Within ML-r2SCAN, the BaCeCrN4(0 0 1) surface [P2_1/m] is found to have a surface energy per unit area of 0.56 J/m^2.
Within ML-r2SCAN+rVV10, the V2IrGe(1 0 -1) surface [P2_1/m] is found to have a surface energy per unit area of 2.32 J/m^2.
the Y4Sn3TeSe2(0 0 1) surface [Immm] was studied in ML-r2SCAN, where its surface energy per unit area equals 0.39 J/m^2.
The (100) surface of La2IrAu [P21/m] was studied in ML-r2SCAN, where its surface energy per unit area equals 0.79 J/m^2.
the Cu2C2Te(0 0 1) surface [Pnma] was studied in ML-r2SCAN+rVV10, where its surface energy per unit area equals 0.20 J/m^2.
Within ML-r2SCAN, the CeY3N4(1 1 2) surface [I4mm] is found to have a surface energy per unit area of 1.28 J/m^2.
The (001) surface of InAlN2 [I-42d] was studied in ML-r2SCAN, where its surface energy per unit area equals 2.49 J/m^2.
Within ML-r2SCAN, the IO(1 0 2) surface [P4_2/mmc] is found to have a surface energy per unit area of 0.07 J/m^2.
The (31-2) surface of Lu15ScO24 [C2] was studied in ML-r2SCAN, where its surface energy per unit area equals 1.27 J/m^2.
Within ML-r2SCAN, the Mg2CdO3(1 1 0) surface [P2_1/c] is found to have a surface energy per unit area of 1.03 J/m^2.
The (01-15) surface of MnRh4Ge2 [R-3m] was studied in ML-r2SCAN, where its surface energy per unit area equals 1.78 J/m^2.
Within ML-r2SCAN, the Eu3Dy2Si3(1 0 3) surface [Fmm2] is found to have a surface energy per unit area of 0.92 J/m^2.
Within ML-r2SCAN+rVV10, the CaMnTe2(1 0 0) surface [P-4m2] is found to have a surface energy per unit area of 0.44 J/m^2.
the W3Ga3N(1 0 0) surface [Fd-3m] was studied in ML-r2SCAN, where its surface energy per unit area equals 1.39 J/m^2.
Within ML-r2SCAN, the (001) surface of Al7Ni [P4/mmm] is found to have a surface energy per unit area of 1.07 J/m^2.
Within ML-r2SCAN, the C10H7N5O2(0 1 0) surface [Cc] is found to have a surface energy per unit area of 0.12 J/m^2.